| compound | symmetry | functional | remark | result |
|---|---|---|---|---|
| NaCu<sub>4</sub>Se<sub>3</sub> | P4/mmm | ML-r2SCAN | probably metallic, and in good metals electrons carry most of the heat | κ<sub>L</sub>,min 0.564 W/mK |
| Y2Pt3Zn5 | Cmc21 | ML-r2SCAN | - | imaginary part of the dielectric function at 633 nm 17.3 |
| NH<sub>4</sub>PbCl<sub>3</sub> | R3 | ML-r2SCAN | - | effective mass of electrons along the crystallographic c axis 0.41 m_e |
| Ni<sub>5</sub>Ge<sub>8</sub> | F-43m | ML-r2SCAN | - | imaginary part of the dielectric function at 633 nm 26.4 |
| ZnV<sub>3</sub>(P<sub>2</sub>O<sub>7</sub>)<sub>2</sub> | P2<sub>1</sub>/c | ML-r²SCAN+U and HSE06 | - | wavenumber of the most intense infrared band 1035 cm⁻¹ |
| Sc<sub>2</sub>IrMg | Pmmm | ML-r2SCAN | - | Young's modulus 105 GPa |
| Cu3Ta2O8 | P21/c | ML-r2SCAN | - | V/N 11.3 Å^3/atom |
| Cs3Rb8TlHg8F28 | I4/mmm | ML-r²SCAN with spin–orbit coupling | - | valence-band spin-splitting energy 0.00 meV |
| Sr5Si3Ti2O15 | R3m | ML-r²SCAN with spin–orbit coupling | - | SOC-induced conduction-band spin splitting 0.0 meV |
| Sc3SbS2 | R-3m | ML-r2SCAN | - | density 4.32 g/cm³ |
| AgCuZnGeSe4 | P1 | ML-r²SCAN+rVV10 | - | highest magnetic moment on any atom 0.315 Bohr magnetons |
| Ca<sub>2</sub>MgTeMo<sub>6</sub>O<sub>21</sub> | P2<sub>1</sub>/c | ML-r2SCAN | - | vibrational Helmholtz energy A<sub>vib</sub> at 1000 K -228 meV per atom |
| Rb<sub>2</sub>AgScCl<sub>6</sub> | P2<sub>1</sub>/c | ML-r²SCAN+rVV10 | - | estimated minimum direct band gap 3.45 eV |
| TaRhPd<sub>2</sub> | I4/mmm | ML-r2SCAN | - | net magnetization 0.000 μB/atom |
| Mg<sub>9</sub>Ta<sub>6</sub>Fe<sub>4</sub>N<sub>13</sub> | Ia-3 | ML-r2SCAN | - | unscreened plasma energy of the conduction electrons 1.54 eV |
| MoCrGa<sub>8</sub> | Pm-3m | ML-r2SCAN | - | RMS Fermi velocity 5.01 ×10⁵ m/s |